Surrogate-model predictions

estimated r²SCAN+rVV10 run on GdTaO4(001) on top of ThO2(110) finished: interfacial work of separation = 1.3 J/m2
estimated r²SCAN+rVV10 run on Hf2Si(001) on top of CuTe(001) finished: interfacial work of separation = 2.4 J/m2
estimated r²SCAN+rVV10 run on CoGa(110) on top of Ti2AlN(0001) finished: interfacial work of separation = 4.7 J/m2
estimated r²SCAN+rVV10 run on ZrPtGe(100) on top of RbLaO2(10-14) (remark: this method failed a lab check: work of separation) finished: interfacial work of separation = 1.8 J/m2
estimated r²SCAN+rVV10 run on Cu2SnTe3(101) on top of cubic C(111) (remark: this method failed a lab check: work of separation) finished: interfacial work of separation = 2.3 J/m2
estimated r²SCAN+rVV10 run on MnGa(001) on top of Hf3Ge(100) finished: interfacial work of separation = 3.6 J/m2
estimated r²SCAN+rVV10 run on AlTi4N3(0001) on top of monoclinic BiVO4(11-1) (remark: this method failed a lab check: work of separation) finished: interfacial work of separation = 3.6 J/m2
estimated r²SCAN+rVV10 run on Y2C(0001) on top of Mg(0001) finished: interfacial work of separation = 1.7 J/m2
estimated r²SCAN+rVV10 run on Ag(001) bonded to BeO(10−10) (wurtzite type) (remark: this method failed a lab check: a work of adhesion's change between two substrates) finished: interfacial work of separation = 0.6 J/m2
estimated r²SCAN+rVV10 run on Ni3Sn4(001) on top of SrTiN2(001) (remark: this method failed a lab check: work of separation) finished: interfacial work of separation = 0.9 J/m2
estimated r²SCAN+rVV10 run on NiGe(101) on top of FeRh(110) finished: interfacial work of separation = 3.3 J/m2
estimated r²SCAN+rVV10 run on Pm-3m Ca3BiN(110) on F-43m GaAs(110) finished: interfacial work of separation = 0.8 J/m2
estimated r²SCAN+rVV10 run on HfRu(110) on top of ZnCN2(110) (remark: this method failed a lab check: work of separation) finished: interfacial work of separation = 1.6 J/m2
estimated r²SCAN+rVV10 run on WC(10-11) on top of LaZn5(10-10) finished: interfacial work of separation = 3.3 J/m2
estimated r²SCAN+rVV10 run on Im-3m Nb(110) on I4/mmm Pt2Si(112) finished: interfacial work of separation = 4.2 J/m2
estimated r²SCAN+rVV10 run on Cu2ZnGeS4(001) on top of La2Si2O7(011) finished: interfacial work of separation = 0.9 J/m2
estimated r²SCAN+rVV10 run on V2AlC(0001) on top of CdZnTe2(100) [zincblende (110)] (remark: this method failed a lab check: work of separation) finished: interfacial work of separation = 2.2 J/m2
estimated r²SCAN+rVV10 run on Ti3InN(100) on top of hexagonal CdSe(10-10) (remark: this method failed a lab check: work of separation) finished: interfacial work of separation = 1.6 J/m2
estimated r²SCAN+rVV10 run on CuS2(100) on top of NbGa3(001) finished: interfacial work of separation = 2.2 J/m2
estimated r²SCAN+rVV10 run on ferroelectric orthorhombic HfO2(110) on top of FeAs2(010) finished: interfacial work of separation = 0.9 J/m2
estimated r²SCAN+rVV10 run on Hf5Al3N(0001) on top of Ta(100) finished: interfacial work of separation = 4.2 J/m2
estimated r²SCAN+rVV10 run on perovskite CaSnO3(010) on top of NaHoS2(10-14) finished: interfacial work of separation = 1.7 J/m2
estimated r²SCAN+rVV10 run on YPt3(110) on top of cubic BN(110) (remark: this method failed a lab check: work of separation) finished: interfacial work of separation = 1.9 J/m2
estimated r²SCAN+rVV10 run on Pd(111) on top of BeTe(100) (remark: this method failed a lab check: work of separation) finished: interfacial work of separation = 2.1 J/m2
estimated r²SCAN+rVV10 run on Ca3BiN(110) on top of Sr2NI(0001) finished: interfacial work of separation = 0.4 J/m2
estimated r²SCAN+rVV10 run on ZnSnAs2(110) on top of tetragonal BaTiO3(100) finished: interfacial work of separation = 0.7 J/m2
estimated r²SCAN+rVV10 run on P213 PtAl(110) on P21/c TaON(100) (remark: this method failed a lab check: work of separation) finished: interfacial work of separation = 1.9 J/m2
estimated r²SCAN+rVV10 run on Pm-3m ScPt3(100) on Pm-3m NdCd(110) finished: interfacial work of separation = 3.7 J/m2
estimated r²SCAN+rVV10 run on Nb4N5(100) on top of TaAs2(20-1) finished: interfacial work of separation = 1.6 J/m2
estimated r²SCAN+rVV10 run on Ag(001) bonded to AlF3(11−20) (rhombohedral trifluoride type) (remark: this method failed a lab check: a work of adhesion's change between two substrates) finished: interfacial work of separation = 0.3 J/m2
estimated r²SCAN+rVV10 run on NbRh3(100) on top of Nb3S4(10-10) finished: interfacial work of separation = 2.3 J/m2
estimated r²SCAN+rVV10 run on C2/c YNbO4(010) on I41/amd TiO2(101) finished: interfacial work of separation = 0.5 J/m2